Estimates, from a fitted model

Each compound, then its ML-estimated polycrystalline bulk modulus [GPa]
Nb0.8Mo0.2 is 190
In0.539Nb1.2Ta1.8Te4 is 60
Ti1.056Mo0.105Pt1.6551Rh0.1839 is 230
LiYbS2 (lithium ytterbium sulfide) is 61
Fe3Si6H8Se2O10 [P2_1/c] is 35
Zr2S [Pnnm] is 130
TiNbInC is 160
Sc2Li9Tl3F24 is 54
Sr4SmNbO [I4mm] is 32
Zr0.3Sc0.87F3.13 is 72
NbC0.783Ga0.087 is 250
Al14V3Se16O10 is 37
SbP12Os4 is 180
Pd8Cu5 is 170
CoPt2I3O11 is 63
MgV2SnO8 is 90
MoCu2Ge [Fm-3m] is 170
Pd0.6Bi0.4 is 110
Ba0.42Ni4Sn6.95Sb5.05 is 80
CaYbSi4N7 is 180
La2Li2Ru3O10 is 150
EuCoSi3 is 100
Ca4Hf2Ba3Te6O23 is 52
Hf6In3N11 is 200
Fe3.3Ge0.2Si0.8 is 160
ZnIrP is 170
Fe1.8Mg0.2SiO4 is 150
SrSc2B2O7 is 120
Ba2TiCoO7 is 90
Dy2SnC is 90
GdVFe2Mo3O12 is 140
Zn0.24Be0.76Te is 61